LaZn5–N-terminated diamond(001) interface by ML-r²SCAN => interface energy 2.31 J/m²
Sr3La6Ti5BiAs2S8 (space group Pm, monoclinic) by ML-r2SCAN+rVV10 => energy of formation -1.78 eV per atom
TiN(001) coating on SrO-terminated SrTiO3(001) by ML-r2SCAN+rVV10 with HSE06 band edges => electron barrier 0.08 eV
Co4Cu2Ge3As4 (space group Pnma) by ML-r2SCAN+rVV10 => shear modulus 85 GPa